A fitted model's guesses for materials that may not exist.

With ML-r2SCAN+D3, we obtain for a-Ge–Si–S (16 at.% Ge, 34 at.% Si and 50 at.% S) (remark: a learned potential made the glass) a predicted Eg (without band tails) of 2.02 eV.